Values estimated by a neural network (not first-principles results):

ML-r2SCAN with HSE06 band edges gives interstitial barium in Ba₂TeO₅ in C2 (remark: further charges may be stable) a charge-state transition level (-/0) referenced to the VBM of 3.4 eV.
ML-DD-RSH-CAM predicts that a zirconium-on-zinc antisite defect in Zn₃Zr₂O₇ in I4/mmm (remark: further charges may be stable) has a charge-state transition level (0/+) referenced to the VBM of 4.9 eV.
ML-r2SCAN, quasi-harmonic to first order predicts that Dy₃N₆Ge₂ in Im3̄m has a r2SCAN-calculated average linear thermal expansivity at room temperature of 9 ×10⁻⁶ K⁻¹.
ML-r2SCAN+rVV10 predicts that ScBi₃Pt₂Se₈ in R3̄m has an estimated energy band gap of 0.0 eV.